Estimates, from a fitted model

The ML-estimated highest phonon frequency of S₂Se₇Sm₂Sn₂W is roughly 307 cm⁻¹.
The ML-estimated highest phonon frequency of LiSi₆ is roughly 481 cm⁻¹.
The ML-estimated highest phonon frequency of Cs₂SiW₃O₁₂ is roughly 1114 cm⁻¹.
The ML-estimated highest phonon frequency of LaMoN3 (R3c) is roughly 867 cm⁻¹.